Estimated by a model fitted to DFT

Calculations on substitutional S on the O site complexed with substitutional Li on the Mg site (S_O–Li_Mg) in rock-salt MgO with ML-predicted HSE06 yield an E_bind (E_F at the VBM, positive = bound) of 3.19 eV.
With ML-predicted HSE06, we obtain for substitutional Te on the N site complexed with substitutional B on the Ga site (Te_N–B_Ga) in hexagonal GaN (remark: shallow levels aren't counted) a (+3/+2) charge transition level above the VBM of 0.09 eV.
Calculations on diffusion of interstitial Bi in fluorite-type CaF2 (1+ charge state) with estimated HSE06 yield a migration barrier of 1.25 eV.
With ML-estimated HSE06, we obtain for substitutional Sc on the Hf site complexed with substitutional Mo on the Hf site (Sc_Hf–Mo_Hf) in ferroelectric orthorhombic HfO2 an E_bind (neutral defects, positive = bound) of 2.74 eV.
Calculations on substitutional F on the C site complexed with substitutional Bi on the C site (F_C–Bi_C) in 4H-SiC with surrogate HSE06 yield an E_bind (neutral defects, positive = bound) of 2.4 eV.
Calculations on an interstitial C atom complexed with a Ge monovacancy (C_i–V_Ge) in zinc-blende Si0.5Ge0.5 (compositionally ordered alloy) with ML-HSE06 (remark: shallow levels aren't counted) yield a (0/-1) charge transition level below the CBM of 0.54 eV.
Calculations on diffusion of interstitial Mn in monoclinic ZrO2 (neutral charge state) with ML-predicted r2SCAN yield a migration barrier of 2.51 eV.
Calculations on an interstitial Li atom complexed with substitutional W on the Zn site (Li_i–W_Zn) in zinc-blende ZnSe with ML-predicted HSE06 yield an E_bind (W_Zn[+2] + Li_i[+1] ⇌ (W_Zn-Li_i)[+3], positive = bound) of -0.74 eV.
With estimated HSE06, we obtain for a Te monovacancy complexed with substitutional I on the Te site (V_Te–I_Te) in zinc-blende CdTe an E_bind (I_Te[+1] + V_Te[+2] ⇌ (I_Te-V_Te)[+3], positive = bound) of -0.44 eV.
With ML-estimated HSE06, we obtain for Bi on C's site next to interstitial Cr in C (space group Fd-3m) an E_bind (Bi_C[-1] + Cr_i[0] ⇌ (Bi_C-Cr_i)[-1], positive = bound) of 2.39 eV.
Calculations on Sr migration by the vacancy mechanism in Si (space group Fd-3m) (diamond-cubic, on Si's site, paired with a vacancy of Si, charge -4) with ML-estimated HSE06 yield a migration barrier of 2.56 eV.
Calculations on diffusion of interstitial Zn in corundum Al2O3 (neutral charge state) with ML-HSE06 yield a migration barrier of 1.45 eV.
Calculations on diffusion of interstitial Si in zinc-blende BAs (4+ charge state) with ML-estimated r2SCAN yield a migration barrier of 2.57 eV.
Calculations on diffusion of interstitial W in zinc-blende GaAs (2+ charge state) with ML-predicted HSE06 yield a migration barrier of 1.39 eV.
With surrogate HSE06, we obtain for Ag on Si's site next to Se on N's site in Si2N2O (space group Cmc21) an E_bind (Ag_Si[-3] + Se_N[-1] ⇌ (Ag_Si-Se_N)[-4], positive = bound) of -0.34 eV.
With estimated HSE06, we obtain for substitutional Mg on the Sn site complexed with substitutional As on the Sn site (Mg_Sn–As_Sn) in rutile SnO2 an E_bind (neutral defects, positive = bound) of 2.83 eV.